Output of a DFT surrogate for materials that may not exist (not simulated directly).

| Formula | Symmetry | Case | Method | Result |
|---|---|---|---|---|
| Sn2Ba3O7 | I4/mmm, no. 139 | (116)-oriented surface, from the bulk band edges | ML-r2SCAN | IP 4.77 eV |
| Tl2PdAu | Cmcm | - | ML-r2SCAN | bulk modulus B 63 GPa |